Estimates for ideal, clean interfaces

hexagonal V2AlC(0001) deposited on hexagonal NbB2(10-11); estimated r2SCAN+rVV10; work of separation 4.5 J/m²